formula & theory & remark & threshold voltage shift [V] \\
\hline
amorphous SiO$_{2}$–HfO$_{2}$ dielectric stack incorporating a layer of Sc–Tb–O with cation fractions of 75% Sc and 25% Tb & ML-DFT (r2SCAN) & a learned potential made the glass; this method failed a lab check; the HfO2 is largely crystalline & -0.20 \\
amorphous SiO2/HfO2 with an oxide layer of 75% Zr and 25% Tc & ML-DFT (r2SCAN) & a learned potential made the glass; this method failed a lab check; the HfO2 is largely crystalline & -0.21 \\
amorphous SiO$_{2}$–HfO$_{2}$ dielectric stack incorporating a layer of P–Na–O with cation fractions of 75% P and 25% Na & ML-DFT (r2SCAN) & a learned potential made the glass; this method failed a lab check; the HfO2 is largely crystalline & -0.83 \\
amorphous SiO$_{2}$–HfO$_{2}$ dielectric stack incorporating a layer of In–Cs–O with cation fractions of 75% In and 25% Cs & ML-DFT (r2SCAN) & a learned potential made the glass; this method failed a lab check; the HfO2 is largely crystalline & -0.74 \\
amorphous SiO$_{2}$–HfO$_{2}$ dielectric stack incorporating a layer of Sm–Eu–O with cation fractions of 75% Sm and 25% Eu & ML-DFT (r2SCAN) & a learned potential made the glass; this method failed a lab check; the HfO2 is largely crystalline & -0.48 \\
amorphous SiO$_{2}$–HfO$_{2}$ dielectric stack incorporating a layer of Tb–Te–O with cation fractions of 75% Tb and 25% Te & ML-DFT (r2SCAN) & a learned potential made the glass; this method failed a lab check; the HfO2 is largely crystalline & -0.43 \\
a-SiO$_{2}$/NbO_x/a-HfO$_{2}$ (10.9×10¹⁴ Nb atoms/cm² in the interlayer) & ML-DFT (r2SCAN) & a learned potential made the glass; this method failed a lab check; the HfO2 is largely crystalline & -0.24 \\
amorphous SiO$_{2}$–HfO$_{2}$ dielectric stack incorporating a layer of P–W–O with cation fractions of 50% P and 50% W & ML-DFT (r2SCAN) & a learned potential made the glass; this method failed a lab check; the HfO2 is largely crystalline & -0.35 \\